Estimated by a model fitted to DFT

| Formula | Functional | Remark | Result |
|---|---|---|---|
| Mo(100) on MgB2(10-11) | surrogate r²SCAN+rVV10 | - | separation work 3.94 J/m² |
| interface between V(110) and ZnF2(110) (rutile type) | surrogate r²SCAN+rVV10 | this method failed a lab check: a work of adhesion's change between two substrates | ideal work of separation (W_sep) 1.64 J/m² |
| P-6m2 WC(10-10) on P-3m1 CaMg2As2(0001) | surrogate r²SCAN+rVV10 | this method failed a lab check: work of separation | separation work 1.33 J/m² |
| Be(0001) on NiF2(100) | surrogate r²SCAN+rVV10 | this method failed a lab check: work of separation | separation work 0.66 J/m² |